These calculated values have been blurred a little, so none is exact

α-Al₂O₃, Al-site Zn adjacent to O-site C by approximate DFT-HSE06 (remark: C_O–Zn_Al(+3) has rearranged away from the named sites) → (3+/2+) triple donor level above the valence band 2.28 eV